Estimates from a network trained on simulations

[ML-GGA-PBEsol] Au4CuPd5 in No. 123: estimated energy band gap = 0.00 eV
[ML-r²SCAN] Ti6KC4Te4 in No. 11, (001) slab: WF = 1.89 eV
[ML-r2SCAN+rVV10] MgCdZn2S4 in I-42m: bulk modulus B = 70 GPa
[ML-r²SCAN] Cu2Ca2SbP in No. 187, V(P) (q = 0) center, in the phosphorus-rich limit: E_f = 3.80 eV
[ML-r2SCAN+rVV10 with HSE06 band edges] Pm-3m TbMg(110) on Pnma SrH2(001), fit 3 (remark: this method failed a lab check; 4f levels left out): E_c − E_F at the interface = 0.81 eV
[ML-r²SCAN] ScReSi in Ima2: intraband plasma frequency = 1.85 eV
[ML-r²SCAN] C8H6CdClN3O3S in No. 4: orientation-averaged linear expansion coefficient α(300 K) = 19.1 10⁻⁶/K
[ML-r²SCAN] CeNa8Si6O18 in No. 166: E_f = -2.76 eV atom⁻¹